Estimates for ideal, clean interfaces

Compound	Functional	Remark	Work of separation [J/m²]
film of P6_3/mmc Ti2AlC(0001) on Imm2 Cu2SnTe3(101)	surrogate r2SCAN+rVV10	-	2.9
film of R3m InSe(0001) on P-3m1 La2O3(0001)	surrogate r2SCAN+rVV10	-	0.39
F-43m Li2AgSb(100) on P4mm BaTiO3(100)	surrogate r2SCAN+rVV10	-	1.36
film of Pm-3m YPd3(100) on P-43m Cu3NbSe4(100)	surrogate r2SCAN+rVV10	this method failed a lab check: work of separation	1.55